Estimates, from a fitted model

Each compound, then its ML-estimated index of refraction
AsH4BrO4 is 1.63
TlScCl6 is 1.86
LiAlSe2O8 is 1.67
neodymium orthoantimonate is 1.98
titanium tantalum iron oxide TiTaFeO6 (Pnma, no. 62) is 2.39
H4SbBrO3 (Pbcm, no. 57) is 1.79
Na2NiSe2O12H8 is 1.56
cesium manganese iodide Cs3MnI5 is 1.79